SnFr [I4_1/acd] by ML-r2SCAN shifted to the HSE06 gap → refractive index at 589 nm (along c) 3.94
potassium manganate [Pnma] by ML-r2SCAN+U shifted to the HSE06 gap → refractive index at 589 nm (along c) 1.96
CuNbO5C [Pccn] by ML-r2SCAN+rVV10 shifted to the HSE06 gap → refractive index at 589 nm (along c) 2.46
Ba2Sr2Sb2S [I4/mmm] by ML-r2SCAN+rVV10 shifted to the HSE06 gap → refractive index at 589 nm (along c) 3.55